Machine-learning estimates, not calculations

2H-MoS2, Mg_Mo-C_i complex; ML-estimated HSE06; binding energy (positive if they attract) (between neutral defects) 3.2 eV
wurtzite GaN, In on Ga's site next to Si on N's site; estimated HSE06; complex binding energy for total charge +3 0.73 eV
α-quartz SiO2 (P3221), substitutional Sr on the Si site immediately neighbouring S substituting for O; ML-predicted HSE06; neutral-state association energy 3.63 eV
β-Ga2O3, I on O's site next to Re on Ga's site; surrogate HSE06; binding energy for E_F pinned at the host's own trapped hole's level -2.29 eV
4H-carborundum, vanadium at the Si position next to interstitial Cr; ML-predicted HSE06; binding energy (positive if they attract) (vanadium_Si(+1) + Cr_i(+2) → vanadium_Si–Cr_i(+3)) -0.17 eV
monoclinic HfO2, Be atom occupying a Hf site next to Ti on the Hf site; ML-predicted HSE06; association energy for Be_Hf(+1) + Ti_Hf(+1) → Be_Hf–Ti_Hf(+2) 0.39 eV
wurtzite AlN, Ag on Al's site next to interstitial N; ML-HSE06; binding energy (positive if they attract) (Ag_Al(0) + N_i(+2) → Ag_Al–N_i(+2)) 1.99 eV
Ge, substitutional Bi impurity adjacent to vanadium in an interstitial position; ML-HSE06; pair binding energy (isolated defects minus complex) for neutral defects 0.39 eV